Learned estimates of DFT results for known or invented materials (not simulated directly).

According to ML-r2SCAN, PdZrTaMn2 (I-4m2, #119) has a R(450 nm) of 53 %.

According to ML-r2SCAN, Ca4CeZnTe2F10 (P1, #1) has a valence band DOS mass of 5 mₑ.

At the ML-r2SCAN level, RbTi2Ge3N7 (P-1, #2) shows a me* (DOS) of 3 mₑ.

At the ML-r2SCAN level, Zr4NbMn3 (P4/mmm) shows a saturation magnetization of 0.38 T.